Neural-network predictions (not first-principles results):

crystal, symmetry, method, spin polarisation of current [%]
Ni12ZnO3, P4/mmm, ML-r²SCAN, 12